Machine-learning estimates, not calculations

Formula, Functional, Remark, Work of separation [J/m²]
Pm-3m LuPd(110)/Cmc2_1 Zn2PN3(100), estimated r²SCAN+rVV10, this method failed a lab check: work of separation, 1.93
YPO4(100)–La(001) interface, estimated r²SCAN+rVV10, this method failed a lab check: a work of adhesion's change between two substrates, 1.13
Im-3m Mo(110) on Pnnm CuSe2(001), estimated r²SCAN+rVV10, -, 3.57
Pm-3m TiRu(100)/I4/mmm HfH2(101), estimated r²SCAN+rVV10, -, 3.62
Fm-3m ThP(100)/P2_1/c MoO2(010), estimated r²SCAN+rVV10, -, 1.8
Pcca BiGaO3(001)/Pbcn BiVO4(010), estimated r²SCAN+rVV10, -, 1.06
P6_3/mmc TaS2(0001)/P6_3mc ZnO(0001)B, estimated r²SCAN+rVV10, this method failed a lab check: work of separation, 0.77
Fm-3m VH2(111) on P63/mmc Al5C3N(0001), estimated r²SCAN+rVV10, this method failed a lab check: work of separation, 0.82